Machine-learning estimates (not simulated directly):

When tetragonal Ga₂AsP(100) [zincblende (110)] with an orthorhombic AlGaN₂(110) [wurtzite (10-10)] overlayer is calculated with ML-r2SCAN+rVV10 with HSE06 band edges, the valence band offset of AlGaN₂ with respect to Ga₂AsP is -1.99 eV.

We ran ML-r2SCAN+rVV10 with HSE06 band edges on rhombohedral NaYS₂(10-14) with a cubic BAs(111)B overlayer and found that its valence band offset of BAs with respect to NaYS₂ is 2.25 eV.

When cubic CaO(100) with a cubic CdSe(100) overlayer is calculated with ML-r2SCAN+rVV10 with HSE06 band edges, the valence band offset of CdSe with respect to CaO is 1.01 eV.

When trigonal BaMg₂P₂(10-11) with a rhombohedral ScBO₃(10-11) overlayer is calculated with ML-r2SCAN+rVV10 with HSE06 band edges, the valence band offset of ScBO₃ with respect to BaMg₂P₂ is -3.74 eV.